Compound; Method; Remark; Work of separation [J/m²]
trigonal Ge₃N₄(101̄0)/cubic Ir₂P(111); ML-r2SCAN+rVV10; this method failed a lab check; 2.33